Surrogate-model predictions

* monoclinic HfO2, nearest-neighbor pair of a F interstitial and a Be atom occupying a Hf site: ML-predicted HSE06 binding energy at E_F = the host's own trapped hole's level -0.35 eV